Zr3Hf4N (Cmc21) was studied in ML-r2SCAN meta-GGA, where its reflectance at 450 nm equals 53.6 %.